Estimates from a network trained on simulations for materials that may not exist (not calculations).

ML-r2SCAN with HSE06's shift predicts that glassy B0.71Y0.17Si0.08Zr0.04O1.56 (remark: a learned potential made the glass; this method failed a lab check) has a predicted Tauc-plot optical bandgap of 6.33 eV.
ML-r2SCAN meta-GGA predicts that the tin–ruthenium anti-site defect pair in SrRu₂Sn₂ in I4/mmm (charge: 0) has a site-exchange energy for two neighboring atoms of 2.61 eV.
ML-r2SCAN+rVV10 predicts that monolayer BiOCl on Ir(100) has an ideal work of separation (unrelaxed) of 0.69 J/m².
ML-r2SCAN+rVV10 gives a neutral Hg-site vacancy in ordered Hg₀.₅Zn₀.₅Se in P-4m2 (Hg-rich) an E_form of 1.82 eV.
ML-r2SCAN meta-GGA gives Sr24Zn2InGa6Bi3 in P4/mmm a predicted band gap of 0.00 eV.
ML-r2SCAN+rVV10 gives Zn₅Fe₄CoSi₅Pt₃ in R3m a compression modulus of 157 GPa.
ML-r2SCAN with HSE06's shift predicts that non-crystalline (SiO₂)₀.₅₀₆(B₂O₃)₀.₂₀₁(GeO₂)₀.₁₉₅(Al₂O₃)₀.₀₉₇ (remark: a learned potential made the glass; this method failed a lab check) has a predicted Tauc-plot optical bandgap of 6.05 eV.
ML-r2SCAN meta-GGA gives a neutral In-site vacancy in VZn₂In in P4/mmm (In-rich) an E_form of 1.34 eV.
ML-r2SCAN meta-GGA predicts that Zr on 3C-SiC(110) has an interface energy of 0.51 J/m².
ML-r2SCAN+rVV10 gives 1L-BiOCl in contact with Pd(111) an ideal work of separation (unrelaxed) of 0.61 J/m².
ML-r2SCAN+rVV10 with HSE06 band edges gives P63/mmc Zn(0001) on R-3 ZnGeO3(0001) (remark: this method failed a lab check) an electron Schottky barrier of 1.01 eV.
ML-r2SCAN with HSE06's shift gives non-crystalline Sb₁₆P₃₂Te₅₂ (at.%) (remark: a learned potential made the glass; this method failed a lab check) a predicted Tauc-plot optical bandgap of 0.60 eV.
ML-r2SCAN meta-GGA gives a neutral Mg vacancy in Ba2MgUO6 in Fm-3m (Mg-rich) an E_form of 9.03 eV.
ML-HSE06 hybrid DFT gives Ba₁₆Sr₃I₂F₃₆ in I4/mmm a high-frequency dielectric constant of 2.36.
an ML model of the study of adsorption in HSE06 (starting from r2SCAN+rVV10's structures) predicts that a HfZr₄N₆(001) slab in Cmcm has a HSE06 adsorption energy of CO of -1.03 eV.
ML-r2SCAN meta-GGA gives ordered RhSb₀.₂₅As₀.₇₅ in Pm a modulus of rigidity (G) of 63 GPa.